# A fitted model's guesses for real and hypothetical materials (not calculations)

[ML-r²SCAN+rVV10] In3BiTe in P3m1: enthalpy of formation = -0.14 eV/atom
[ML-r²SCAN] Cr2CuSbAl2 in P-3m1, #164: predicted bandgap energy = 0.00 eV
[ML-HSE06] InCoGeO5 in Pnma, #62: predicted bandgap energy = 3.40 eV
[ML-r²SCAN+rVV10] amorphous Sc54Sb28Al18 oxide (remark: a learned potential made the glass): mass density ρm = 4.43 g/cm3
[ML-r²SCAN] Rb2BaCeO4 in P2/m, #10: me* = 23.1 m_e
[ML-r²SCAN+rVV10 with HSE06 band edges] NaF(100)/PbSe(100) interface: hole barrier from the film into the substrate = -4.54 eV
[ML-r²SCAN] CoF3 (cobalt trifluoride) in Im-3, #204: predicted bandgap energy = 1.29 eV
[ML-r²SCAN+rVV10 with HSE06 band edges] Fm-3m MgSe(100) on R-3m Sb2Te3(0001): hole barrier from the film into the substrate = -0.64 eV
[ML-r²SCAN] SrYAlTiO6 in P42/n, #86: modulus of rigidity = 115 GPa
[ML-r²SCAN with HSE06 band edges] GdMoO4Br in P-1, #2, missing O atom (V_O) (remark: further charges may be stable): transition level ε(0/+1) measured from the VBM = 2.42 eV
[ML-r²SCAN] Sr3Zn2GaSbN6 in P21, #4, neutral missing N atom (V_N), N-rich: E_f = 1.17 eV
[ML-r²SCAN+rVV10] Na3Al3Pb3Se5S4 in C2, #5: predicted bandgap energy = 2.29 eV